Q: What does ML-DFT-r2SCAN give for the (0001) surface plane of Nb2Sc3Ti [P6_3/mmc, #194]?
A: The surface energy is 1.61 J/m2.